Estimates, from a fitted model

Columns: ML-estimated band gap energy [eV]; ML-estimated modulus of compression [GPa]; ML-estimated static dielectric constant; ML-estimated elastic modulus [gigapascals]
ZnHfO3: 5.14, 184, 20.2, 211
Cs2SeMoO6: 3.86, 23.3, 8.8, 33.3
Sb4I3ClO4: 2.26, 26.1, 29.4, 36.8
ZnSc2S0.8Se3.2: 1.48, 72, 14.6, 75
InSBr (indium sulfide bromide): 3.02, 21.0, 10.8, 31.7
H5CoClN: 3.81, 21.1, 5.7, 34.1
Hg3SnSe2Br6: 2.45, 17.2, 17.6, 20.6
NaRu2(P2O7)2: 1.63, 56, 7.6, 86
Mn2As2SeO4: 2.49, 49.5, 11.2, 57
rubidium niobium oxide (Rb2Nb15O32): 0.55, 152, 30.8, 176
Ba2Ho3Fe3H8O15: 2.33, 85, 16.1, 106
CuCaSO: 1.59, 65, 13.8, 76
potassium praseodymium osmium oxide (KPrOsO4) [P4/nmm, no. 129]: 0.67, 109, 16.6, 129
nickel iron oxide (Ni0.9Fe0.1O) [R-3m, no. 166]: 3.69, 195, 12.6, 222
Mg0.9Be0.1Ba2SiTe4: 1.80, 31.1, 13.8, 44.4
In4SnS7: 1.95, 40.8, 28.2, 53
cesium aluminum gold sulfide (Cs2AlAu2S4): 2.93, 17.9, 8.4, 22.9
rubidium potassium iodide (Rb0.99K0.01I): 5.91, 11.2, 4.79, 12.7
sodium thulium antimonide (Na3TmSb2): 0.77, 32.9, 16.9, 51
CsI0.92Br0.08: 5.94, 12.8, 6.4, 17.4
SAsF5: 4.95, 9.7, 5.9, 15.3
iron gallium oxide (Fe1.1Ga1.9O4): 2.57, 195, 11.7, 186
NdNbTe1.85S0.15O8: 3.45, 65, 28.3, 102
MgSiSe3: 2.89, 38.8, 9.3, 51
RbBaYSe3: 3.00, 34.7, 11.1, 52
strontium aluminum vanadium oxide (Sr2AlVO6): 2.38, 165, 23.4, 260
Cu2Mn0.39Mg0.61SnS4: 1.57, 69, 10.4, 66
Nb2Eu4Li2K2S13: 1.39, 44.6, 13.5, 51
YSc0.97Al0.03O2Se: 3.06, 110, 18.0, 138
CsBrCl2 (cesium dichlorobromide): 3.03, 9.0, 5.8, 11.3
InAg1.75B5.75Te0.15Se10.85: 2.13, 39.0, 9.0, 47.5
TlSrBS3: 2.67, 30.0, 13.0, 38.9